Learned estimates of DFT results for real and hypothetical materials (not calculations)

crystal  space group  functional  DFT+SOC formation energy [eV per atom]
ZrSnSb  P4/nmm, #129  ML-r²SCAN  -0.58